Approximate values: calculated results with some random noise added.

With approximate HSE06, the metastable charge-state transition level (2+/+) under the CBM for a defect pair of gallium substituting for silicon and carbon substituting for oxygen in α-quartz silicon dioxide (P3_221) (remark: C_O–Ga_Si(+1) has rearranged away from the named sites; C_O–Ga_Si can rearrange into a lower defect) is 6.40 eV.
Next is a defect pair of a gallium vacancy and tin substituting for indium in IGZO (P2/m, chemically ordered alloy), where approximate HSE06 puts the metastable charge-state transition level (0/-) under the CBM at 2.1 eV.
If approximate HSE06 is used for a defect pair of a native gallium interstitial and arsenic substituting for nitrogen in gallium(III) nitride, the resulting metastable charge-state transition level (2+/+) under the CBM is 1.79 eV.
Applied to a defect pair of sulfur substituting for oxygen and carbon substituting for oxygen in baddeleyite-type hafnia (remark: C_O–S_O(+6) may not be converged; a level of C_O–S_O may be missing), approximate HSE06 gives the metastable charge-state transition level (7+/6+) under the CBM as about 6.27 eV.
Applied to a defect pair of nitrogen substituting for oxygen and hafnium substituting for lanthanum in hexagonal lanthana (P-3m1) (remark: Hf_La–N_O(+5) may not be converged), approximate HSE06 gives the metastable charge-state transition level (5+/4+) under the CBM as 3.70 eV.
Here the metastable charge-state transition level (0/-) under the CBM for interstitial O in monoclinic ZrO2 (P21/c) is given by approximate HSE06 as 2.21 eV.
The approximate HSE06 metastable charge-state transition level (+/0) under the CBM for a defect pair of a hydrogen interstitial and fluorine substituting for oxygen in cubic scandia is about 4.1 eV.
System: a defect pair of a hafnium vacancy and sulfur substituting for oxygen in m-hafnia (remark: S_O–v_Hf can rearrange into a lower defect); functional: approximate HSE06; metastable charge-state transition level (3+/2+) under the CBM: about 5.3 eV.
The approximate HSE06 value of the metastable charge-state transition level (0/-) under the CBM for a defect pair of fluorine substituting for oxygen and fluorine substituting for oxygen in ordered Hf0.5Zr0.5O2 (Pc, chemically ordered alloy) is 0.58 eV.
For N on O's site next to Y on Al's site in alpha-Al2O3 (R-3c), the metastable charge-state transition level (2+/+) under the CBM expected from approximate HSE06 is about 7.23 eV.
Approximate HSE06 | a defect pair of a silicon vacancy and oxygen substituting for nitrogen in β-silicon nitride (remark: O_N–v_Si can rearrange into a lower defect) | metastable charge-state transition level (2-/3-) under the CBM | about 3.26 eV
With exchange and correlation described by approximate HSE06, the metastable charge-state transition level (4+/3+) under the CBM for a defect pair of niobium substituting for zirconium and carbon substituting for oxygen in monoclinic zirconium dioxide is 3.2 eV.
Here the metastable charge-state transition level (-/2-) under the CBM for a defect pair of a nitrogen interstitial and sulfur substituting for oxygen in monoclinic hafnia (remark: S_O–N_i(-1) can rearrange into a lower defect; S_O–N_i can rearrange into a lower defect; a level of S_O–N_i may be missing) is given by approximate HSE06 as 2.02 eV.
